Properties predicted by machine learning (not first-principles results):

ML-r2SCAN with HSE06 band edges run on Sc5Si3–O-terminated diamond(001) interface (remark: this method failed a lab check) finished: n-type Schottky barrier = 3.24 eV
ML-r2SCAN with HSE06 band edges run on PdPb2–AlGaAs2(001) interface (remark: this method failed a lab check) finished: n-type Schottky barrier = 1.09 eV
ML-r2SCAN with HSE06 band edges run on Nb4N5 on H-terminated diamond(110) (remark: this method failed a lab check) finished: n-type Schottky barrier = 4.59 eV
ML-r2SCAN with HSE06 band edges run on NbCr2–InAlAs2(001) interface (remark: this method failed a lab check) finished: n-type Schottky barrier = 0.58 eV
ML-r2SCAN with HSE06 band edges run on CuS2 on GaSb(001) (remark: this method failed a lab check) finished: n-type Schottky barrier = 0.32 eV
ML-r2SCAN with HSE06 band edges run on ZrNi2Si2–CdS(0001) interface (remark: this method failed a lab check) finished: n-type Schottky barrier = -0.15 eV
ML-r2SCAN with HSE06 band edges run on NiSi2–N-terminated diamond(110) interface (remark: this method failed a lab check) finished: n-type Schottky barrier = 2.41 eV
ML-r2SCAN with HSE06 band edges run on Ca2In–AlGaAs2(001) interface (remark: this method failed a lab check) finished: n-type Schottky barrier = 0.54 eV
ML-r2SCAN with HSE06 band edges run on LaPd5–N-terminated diamond(001) interface (remark: this method failed a lab check) finished: n-type Schottky barrier = 3.44 eV
ML-r2SCAN with HSE06 band edges run on AuGa–4H-SiC(000-1) interface (remark: this method failed a lab check) finished: n-type Schottky barrier = 2.27 eV
ML-r2SCAN with HSE06 band edges run on CaPb3 on ZnTe(001) (remark: this method failed a lab check) finished: n-type Schottky barrier = 0.68 eV
ML-r2SCAN with HSE06 band edges run on InBi on InGaP2(001) (remark: this method failed a lab check) finished: n-type Schottky barrier = 1.06 eV
ML-r2SCAN with HSE06 band edges run on Pd3B–c-BN(001) interface (remark: this method failed a lab check) finished: n-type Schottky barrier = 3.09 eV
ML-r2SCAN with HSE06 band edges run on Ag3Sb on c-BN(110) (remark: this method failed a lab check) finished: n-type Schottky barrier = 2.23 eV
ML-r2SCAN with HSE06 band edges run on PdSn4–c-BN(001) interface (remark: this method failed a lab check) finished: n-type Schottky barrier = 3.27 eV
ML-r2SCAN with HSE06 band edges run on TiAl3–F-terminated diamond(111) interface (remark: this method failed a lab check) finished: n-type Schottky barrier = 0.65 eV